Machine-learning estimates for known or invented materials (not first-principles results).

ML-DFT (r2SCAN) run on crystalline Zr3WN4 on an amorphous HfO2 substrate (remark: a learned potential made the glass; this method failed a lab check) finished: effective work function = 3.9 eV
ML-DFT (r2SCAN) run on hexagonal ordered Sr0.5Ca0.5Cd2 (P6/mmm) finished: predicted band gap = 0.0 eV
ML-DFT (r2SCAN) run on tetragonal Mg5PoSe4 (I-4), (100) surface plane finished: ionization potential = 5.9 eV
ML-DFT (r2SCAN) run on orthorhombic Hf2GeC (Cmcm), (110) surface plane finished: surface energy = 1.9 J/m²
ML-r2SCAN with HSE06's shift run on a-Ge9Lu64S27 (remark: a learned potential made the glass; this method failed a lab check) finished: predicted Tauc gap = 2.6 eV
ML-r2SCAN+rVV10 run on a-Sn17Te76Sb7 (remark: a learned potential made the glass) finished: density = 6.0 g/cm³
ML-r2SCAN with HSE06 band edges run on Ca6HfO8 (Fm-3m), N on O's site, in the growth that favours it most (remark: further charges may be stable) finished: formation energy with Fermi level in mid gap = 1.8 eV
ML-DFT (PBEsol) run on Zr5Sn3O (P63/mcm) finished: predicted band gap = 0.0 eV
ML-DFT (r2SCAN) run on tetragonal Zr3ZnAl2 (P4/mmm), (001) surface plane finished: surface energy = 1.8 J/m²
ML-r2SCAN+rVV10 run on triclinic Ra10H10N4PtS4 (P-1) finished: mean electron mass = 1.1 electron masses
ML-r2SCAN+U on a learned potential's paths run on orthorhombic SrNiF4 (Cmc2_1), interstitial F (F_i) diffusion, ion charge: -1, path: the easiest finished: migration barrier = 0.1 eV
ML-r2SCAN+rVV10 run on tetragonal Ra9Hg2Se9 (I4/mmm), (114) surface plane finished: ionization potential = 4.0 eV
ML-DFT (r2SCAN) run on monoclinic Sr2AgGaN (P2/m) finished: plasma frequency = 3.2 eV
ML-hybrid DFT (HSE06) run on amorphous Si52Ta38Al10 oxynitride with 30% N (remark: a learned potential made the glass) finished: predicted gap with tail states = 3.4 eV
an ML model of the study of adsorption in HSE06 (starting from r2SCAN's structures) run on Sc2MgMnC (P4/mmm), (101) surface finished: adsorption energy of H by HSE06 = -1.0 eV
ML-hybrid DFT (HSE06) run on Ca12SbTe10I (P-42m) finished: predicted band gap = 2.1 eV